Estimated by a model fitted to DFT

RuSi (100) grown on Pr$_2$O$_2$S (0001) was studied in ML-r2SCAN+rVV10, where its ideal work of separation (W$_{sep}$) equals 1.55 J/m2.